Estimated by a model fitted to DFT

* wurtzite aluminum nitride, substitutional Sc impurity at the Al site paired with a substitutional Y impurity at the Al site: ML-HSE06 binding energy (positive if they attract) (Sc_Al(0) + Y_Al(0) → Sc_Al–Y_Al(0)) -0.06 eV
* germanium-I, substitutional In atom paired with a Ge self-interstitial: ML-HSE06 binding energy (positive if they attract) (In_Ge(-1) + Ge_i(+2) → In_Ge–Ge_i(+1)) 1.01 eV
* rutile tin dioxide, N at an interstitial site paired with N at an interstitial site: surrogate HSE06 binding energy (positive if they attract) (N_i(0) + N_i(0) → N_i–N_i(0)) 1.91 eV
* zinc-blende SiGe [F-43m], substitutional Sn impurity at the Ge site paired with Fe at an interstitial site, ordered alloy phase: surrogate HSE06 binding energy (positive if they attract) (between neutral defects) 0.07 eV
* wurtzite GaN [P63mc], Ge on Ga's site next to interstitial C: ML-HSE06 binding energy (positive if they attract) (Fermi level at the valence band's top) -1.12 eV
* B1 magnesium oxide, substitutional As impurity at the Mg site paired with a substitutional Cl impurity at the O site: surrogate HSE06 binding energy (positive if they attract) (Fermi level at the conduction band's bottom) 1.79 eV
* zinc-blende gallium arsenide [F-43m], substitutional Se impurity at the As site paired with a missing As atom: ML-estimated HSE06 binding energy (positive if they attract) (Se_As(+1) + v_As(+1) → Se_As–v_As(+2)) -0.04 eV
* α-aluminum oxide, substitutional Hf impurity at the Al site paired with Co at an interstitial site: ML-HSE06 binding energy (positive if they attract) (Hf_Al(-1) + Co_i(-1) → Hf_Al–Co_i(-2)) 1.53 eV
* h-boron nitride [P6₃/mmc], substitutional Mg impurity at the B site paired with a substitutional Na impurity at the B site: surrogate HSE06 binding energy (positive if they attract) (Mg_B(-1) + Na_B(-2) → Mg_B–Na_B(-3)) -0.99 eV
* β-Si3N4 [P63/m], C on N's site next to Ga on Si's site: estimated HSE06 binding energy (positive if they attract) (Fermi level at the conduction band's bottom) -1.05 eV
* HfO2 [Pca21], Lu on Hf's site next to Zr on Hf's site: estimated HSE06 binding energy (positive if they attract) (Lu_Hf(0) + Zr_Hf(0) → Lu_Hf–Zr_Hf(0)) -0.01 eV
* sinoite (disilicon dinitride oxide), N-on-O antisite paired with a substitutional Sb impurity at the Si site: estimated HSE06 binding energy (positive if they attract) (between neutral defects) 4.09 eV